{"compound": "Re(0001) on La2O3(0001) (A-type sesquioxide structure)", "method": "ML-r2SCAN+rVV10", "remark": "this method failed a lab check", "ideal work of separation [J/m2]": 1.34}
{"compound": "monoclinic In2Al2SnO8", "space_group": "C2/m", "method": "ML-r2SCAN", "bulk modulus B [GPa]": 157}
{"compound": "hexagonal LaRu3Zn2", "space_group": "P6/mmm", "method": "ML-r2SCAN", "bulk modulus B [GPa]": 147}
{"compound": "tetragonal Hf2N", "space_group": "P4_2/mnm", "method": "ML-r2SCAN", "estimated E_gap [eV]": 0.00}